Rough figures, taken from calculations and perturbed at random

Crystal; Symmetry; System; Theory; Result
β-silicon nitride; #176; migration of the Br interstitial, singly positive; approximate r2SCAN; migration barrier (along [0 0 1]) 0.27 eV
4H-silicon carbide; #186; migration of the N interstitial, net charge 0, unpaired electrons: 1; approximate r2SCAN; migration barrier (within the (0 0 1) plane) 2.54 eV